Machine-learning estimates, not calculations

With estimated HSE06, we obtain for the Cd–F complex (CdHf–FO) in HfO4Zr [Pc, monoclinic] (an ordered alloy) (remark: shallow levels aren't counted) a transition level above valence band (+1/0) of 0.86 eV.
Calculations on the C–Re complex (CGa–ReGa) in GaN with surrogate HSE06 (remark: shallow levels aren't counted) yield a transition level above valence band (+3/+2) of 1.44 eV.
With ML-predicted HSE06, we obtain for Al on Hf's site next to Cu on Hf's site in HfO2 [Pca21] (remark: shallow levels aren't counted) a transition level above valence band (-3/-4) of 3.09 eV.